Surrogate-model predictions

* Zr2InN(0001)/Sm(0001) junction: surrogate r²SCAN+rVV10 W_sep 2.8 J/m2
* Nb3B2(110)/BaS(100) junction: surrogate r²SCAN+rVV10 (remark: this method failed a lab check: work of separation) W_sep 1.4 J/m2
* I4/mmm ZrH2(112) on Fd-3m ZnCr2O4(110): surrogate r²SCAN+rVV10 (remark: this method failed a lab check: work of separation) W_sep 2.4 J/m2
* TiSi(210)/ZnGeN2(100) junction: surrogate r²SCAN+rVV10 (remark: this method failed a lab check: work of separation) W_sep 2.3 J/m2
* Ta(110)–Y-terminated YB2(11−21) interface: surrogate r²SCAN+rVV10 (remark: this method has passed no lab check, and failed one on pairs that react) W_sep 2.3 J/m2
* Fm-3m Cu(110) on I-42d CaGeN2(110): surrogate r²SCAN+rVV10 (remark: this method failed a lab check: work of separation) W_sep 2 J/m2
* Mg(10-10)/Mo2GaC(0001) junction: surrogate r²SCAN+rVV10 W_sep 3.5 J/m2
* GaAs(100)/ZnIn2Se4(001) junction: surrogate r²SCAN+rVV10 W_sep 1.9 J/m2